The ML-estimated coefficient of thermal conductivity associated with Yb2Lu2Fe2Si6O21 is 6.9 W/m·K.
The ML-estimated coefficient of thermal conductivity associated with Fe3Pd3Sb4 is 1.19 W/m·K.
The ML-estimated coefficient of thermal conductivity associated with Te₀.₀₁Se₀.₉₉S is 0.94 W/m·K.
The ML-estimated coefficient of thermal conductivity associated with Cs₃Ge₂I₁₁ is 0.340 W/m·K.